{"compound": "KNaTeO4", "space_group": "#44", "system": "(011) surface, from the bulk band edges", "method": "ML-r2SCAN", "ionization potential [eV]": 5.55}
{"compound": "Ca2Tb12Gd9ScN24", "space_group": "#111", "method": "ML-r2SCAN", "ħω_p [eV]": 1.68}
{"compound": "4H-SiC(000-1) with a Zr3Ga2 overlayer", "method": "ML-r2SCAN", "specific interface energy γi [J/m^2]": 1.36}
{"compound": "LiTl2ScF6", "space_group": "Fm-3m", "method": "ML-r2SCAN", "average electron effective mass [mₑ]": 0.63}
{"compound": "HfTiO4", "space_group": "#2", "system": "Nb(Ti) center", "method": "ML-r2SCAN with HSE06 band edges", "remark": "further charges may be stable", "(+/0) defect level above the top of the valence band [eV]": 3.94}
{"compound": "Co2VSe4", "space_group": "#8", "method": "ML-r2SCAN", "estimated energy band gap [eV]": 0.00}
{"compound": "film of face-centered cubic Au(111) on β-Li3Sb(100)", "method": "ML-r2SCAN+rVV10 with HSE06 band edges", "remark": "this method failed a lab check", "ΦBn [eV]": 1.02}
{"compound": "Y(0001) on CaF2(111) (fluorite structure)", "method": "ML-r2SCAN+rVV10 with HSE06 band edges", "ΦBn [eV]": 1.94}